Estimated by a model fitted to DFT

formula	functional	remark	ideal work of separation [J m-2]
rock-salt InTe (100)/C15 PrMg2 (111)	surrogate r²SCAN+rVV10	-	1.9
Cmcm Pd3S(111) on Fm-3m LaS(100)	surrogate r²SCAN+rVV10	-	2.4
CuPd (110) on top of V2C (111)	surrogate r²SCAN+rVV10	this method has passed no lab check, and failed one on pairs that react	3.5
F-43m AlSb(111)B on Pnma SrCaSi(100)	surrogate r²SCAN+rVV10	-	1.4